Within ML-r2SCAN meta-GGA, Sr3CaHf4O12 (Pm, No. 6) is found to have a mean lattice thermal conductivity with one isotope of each element at 300 K by the Boltzmann equation in r2SCAN of 3.7 W/(m K). Within ML-r2SCAN+rVV10, bilayer Pd2AsTe2 (remark: this method failed a lab check) is found to have a work of separation of 0.524 J/m². Within ML-r2SCAN meta-GGA, Y3Zn2Al4 (C2/m, No. 12) is found to have a formation energy of -0.52 eV per atom. Within ML-r2SCAN+rVV10, ordered Ba0.5Ca0.5Cl3 (Cc, No. 9) is found to have a predicted band gap of 2.77 eV. Mn4Rh3Pt (R-3m, No. 166) was studied in ML-r2SCAN meta-GGA, where its shear modulus equals 87 GPa. the interface between TiN(001) and TaB(101) was studied in ML-r2SCAN+rVV10 (remark: this method failed a lab check), where its work of separation equals 2.51 J/m². A (10-12)-oriented surface of Rb5Li5MgCdSb2Se4 (P-3m1, No. 164) was studied in ML-r2SCAN+rVV10, where its surface energy equals 0.42 J/m². SrHfN2 (P4/nmm) was studied in ML-r2SCAN meta-GGA, where its mean lattice thermal conductivity with one isotope of each element at 300 K by the Boltzmann equation in r2SCAN equals 6.6 W/(m K). SeOF2 (P21, No. 4) was studied in ML-r2SCAN+rVV10, where its bulk modulus equals 18.1 GPa. Within ML-r2SCAN+rVV10, the interface between Cu(001) and Nb-ended Nb2AlC(0001) (remark: this method failed a lab check) is found to have a work of separation of 4.33 J/m². Within ML-r2SCAN meta-GGA, Sr2AcPaO6 (P21/c, No. 14) is found to have a hole mass of 2.19 m_e. Within ML-r2SCAN meta-GGA, the (0001) surface of Ca3Ni5In (P-3m1) is found to have a surface energy of 0.79 J/m². Within an ML model of a dielectric-dependent hybrid+SOC, the β-(Al0.375Ga0.625)2O3–β-AlIn0.5Ga0.5O3 heterointerface grown on β-Ga2O3(010) (remark: this method failed a lab check) is found to have an electron barrier from the first layer into the second of -0.74 eV. Within ML-r2SCAN+rVV10, the cubic ThNiSn(100)/rhombohedral KDyS2(0001) interface, fit 3 (remark: this method failed a lab check) is found to have a work of separation of 0.38 J/m². Within ML-r2SCAN meta-GGA, a (10-11)-oriented surface of Li3SrTcN3 (R-3, No. 148) is found to have an ionization potential of 2.07 eV. I4/mmm MoSi2(110) on Cm B4C(010) was studied in ML-r2SCAN+rVV10 with HSE06 band edges (remark: this method failed a lab check), where its electron barrier equals 2.22 eV.